amorphous As28Ge23Se49 was studied in ML-DFT-r2SCAN (remark: a learned potential made the glass), where its ε(0) equals 11.3.
1L-Sb₂Te₃ on a ZrSiTe electrode was studied in ML-r²SCAN+rVV10, where its W_ad (unrelaxed) equals 0.28 J/m^2.
Within ML-DFT-r2SCAN, the Pd/HfO₂ interface (remark: a learned potential made the glass) is found to have a W_sep (unrelaxed) of 1.27 J/m^2.
Within ML-r²SCAN+rVV10, two-layer LaSe₃ (remark: this method failed a lab check) is found to have a W_sep of 0.343 J/m^2.